Estimated by a model fitted to DFT

compound, theory, remark, separation work [J/m2]
P63/mcm Zr5Si3(10-10) on P4/mmm TaRu(111), ML-r2SCAN+rVV10, -, 4.42
tetragonal RbN3(100)/monoclinic AlNbO4(001) interface, ML-r2SCAN+rVV10, -, 0.65
cubic TbHg(111)/rhombohedral CaCO3(0001) interface, ML-r2SCAN+rVV10, this method failed a lab check: work of separation, 1.3
P63/mmc Tm(10-10) on P4/nmm LaCuOS(001), ML-r2SCAN+rVV10, this method failed a lab check: work of separation, 3.02